Values estimated by a neural network:

ML-r2SCAN+rVV10 run on TeSO4 [Pbam] finished: predicted band gap Eg = 3.38 eV
ML-r2SCAN+rVV10 run on Na2MoS4 [Pnma] (remark: without LO-TO splitting) finished: maximum zone-center phonon frequency (no LO-TO splitting) = 503 1/cm
ML-DFT (r2SCAN) run on C17H16O2 [P-1] finished: me* = 7.1 mₑ
ML-DD-RSH-CAM run on AlV3O9 [C2/c], Mn_{V} (remark: further charges may be stable) finished: (0/+) charge transition level above the VBM = 1.14 eV
ML-r2SCAN+rVV10 with HSE06 band edges run on orthorhombic Sr2Si(100)/rhombohedral RbHoS2(0001) heterojunction (remark: 4f levels left out) finished: valence band discontinuity ΔEv (positive if higher in the film) = 2.61 eV
ML-DFT (r2SCAN) run on Mo3Co gate on ZrO2 (remark: a learned potential made the glass) finished: work per unit area to separate the interface without relaxation = 2.92 J/m2
ML-DFT (r2SCAN) run on Au4BiP10 [Immm] finished: E_f = -0.06 eV/atom
ML-r2SCAN+rVV10 run on Sb (elemental antimony) [R-3m], Co as a dilute alloying solute finished: ΔH_sol (elemental solute reference) = 1.56 eV